Throughout this document, values are a machine-learned model's estimates of what the named functional would produce, not calculations or measurements. Some random noise has been added.

Q: What is the ML-r2SCAN interfacial segregation energy (energy at the preferred interface site, taking the semiconductor interior as zero) for the Ag_i defect sitting between the TiSi2 film and the Ge(100) surface (remark: an idealized interface)? A: about -2.08 eV.
With the ML-r2SCAN functional, the interface segregation energy for one titanium atom in an interstitial position at the Si(111) face beneath a layer of Ni3Ge (remark: an idealized interface) works out to -2.1 eV.
Within the ML-r2SCAN approximation, the dopant segregation energy for one silver atom in an interstitial position at the interface that Si(100) forms with Ca5Ge3 (remark: an idealized interface) takes the value about -2.3 eV.
The ML-r2SCAN value of the bulk-to-interface segregation energy for a single fluorine interstitial sitting between the V2H film and the Si(100) surface (remark: an idealized interface) is -1.58 eV.
We report the ML-r2SCAN segregation energy (final minus initial energy as the dopant leaves the semiconductor interior for the best interface site) for tin occupying one Ge site at the buried interface of Sn-covered Ge(111) (remark: an idealized interface) as about 0.08 eV.
Note that the ML-r2SCAN segregation energy per dopant atom for substitutional antimony at the interface that Ge(110) forms with TaGe2 (CrSi2 type) (remark: an idealized interface) is -1.20 eV.
